# Surrogate-model predictions for known or invented materials (not simulated directly)

With ML-DFT-r2SCAN, we obtain for TaAgPt2 (P4/mmm) an electronic DOS at the Fermi energy of 0.518 per eV per atom.
Calculations on Rh2YZr3 (#26) with ML-DFT-r2SCAN yield an electronic DOS at the Fermi energy of 0.86 per eV per atom.
Calculations on BaGa12Sc4 (#229) with ML-DFT-r2SCAN yield an electronic DOS at the Fermi energy of 0.440 per eV per atom.
With ML-r2SCAN+rVV10, we obtain for CGaNbSSe (#123) an electronic DOS at the Fermi energy of 0.189 per eV per atom.
Calculations on SrNiZn2 (Cmcm) with ML-DFT-r2SCAN yield an electronic DOS at the Fermi energy of 0.529 per eV per atom.
With ML-DFT-r2SCAN, we obtain for Al2Pt4Zr3 (#12) an electronic DOS at the Fermi energy of 0.533 per eV per atom.
With ML-DFT-r2SCAN, we obtain for CaN3Zr7 (#142) an electronic DOS at the Fermi energy of 0.596 per eV per atom.
With ML-DFT-r2SCAN, we obtain for SeTb4Te4 (#12) an electronic DOS at the Fermi energy of 0.347 per eV per atom.